Compound & Space group & Functional & Hole Fröhlich coupling constant \\
\hline
Ge$_3$N$_5$Y & #19 & ML-DFT-r2SCAN & 4 \\
Ca$_2$Ge$_5$Pb$_3$Se$_{10}$ & #3 & ML-r2SCAN+rVV10 and r2SCAN & 1.1 \\
CaCs$_2$O$_{12}$Re$_2$Sr$_3$ & #225 & ML-DFT-r2SCAN & 7 \\
LiPPdS$_4$ & #140 & ML-DFT-r2SCAN & 1.2 \\
As$_2$LaY & #166 & ML-DFT-r2SCAN & 0.6 \\
CaGaF5 & C2/c & ML-DFT-r2SCAN & 14 \\
Y3CuSiS7 & P63 & ML-DFT-r2SCAN & 1.9 \\
O$_{12}$Sc$_6$W & #148 & ML-DFT-r2SCAN & 4 \\
As$_4$S$_7$Sr & #166 & ML-DFT-r2SCAN & 2.0 \\
BiCuMo$_2$O$_8$ & #6 & ML-DFT-r2SCAN & 5 \\
BiO$_6$RhTe & #163 & ML-DFT-r2SCAN & 3.1 \\
monoclinic F$_4$Zr & - & ML-DFT-r2SCAN & 10 \\